# ML estimates for real and hypothetical materials (not first-principles results)

With ML-r2SCAN, we obtain for La₁₃Ga₉Sn₃Ru₇ in P2₁/m an imaginary part of the interband dielectric function at 0.5 eV of 56.
With ML-r2SCAN, we obtain for Ca₇Co₂Si₁₀Ni in R3̄m an imaginary part of the interband dielectric function at 0.5 eV of 32.5.
Calculations on Ir₃In in I4/mmm with ML-r2SCAN yield an imaginary part of the interband dielectric function at 0.5 eV of 52.
With ML-r2SCAN, we obtain for ZrRh₂Ir in Pmmn an imaginary part of the interband dielectric function at 0.5 eV of 84.
With ML-r2SCAN, we obtain for LaYPd₂In₄ in Amm2 an imaginary part of the interband dielectric function at 0.5 eV of 49.
With ML-r2SCAN, we obtain for Pd₂PtAs in Pnma an imaginary part of the interband dielectric function at 0.5 eV of 73.
Calculations on Ca₂YCu₄Ge₃ in P4̄m2 with ML-r2SCAN yield an imaginary part of the interband dielectric function at 0.5 eV of 50.
Calculations on TiMg₆Pt₂ in C2/m with ML-r2SCAN yield an imaginary part of the interband dielectric function at 0.5 eV of 73.
With ML-r2SCAN, we obtain for Hf₂PtSi₂ in P4/mbm an imaginary part of the interband dielectric function at 0.5 eV of 31.5.
Calculations on CaScGa2 in P4/mmm with ML-r2SCAN yield an imaginary part of the interband dielectric function at 0.5 eV of 22.6.
With ML-r2SCAN, we obtain for Ti₄In₂Co₄TcRu₃ in P4/mbm an imaginary part of the interband dielectric function at 0.5 eV of 39.6.
Calculations on ZrCdAu₂ in P4/mmm with ML-r2SCAN yield an imaginary part of the interband dielectric function at 0.5 eV of 47.